ML-r²SCAN gives monoclinic Hf₆O₁₁(OH)₂ (space group C2/m) (at 300 K) an isotopically pure κph of 5.0 W m-1 K-1. ML-r²SCAN predicts that tetragonal Nb₂Mg₂Pd intermetallic (space group P4/mbm) has a predicted band-gap energy of 0.00 eV.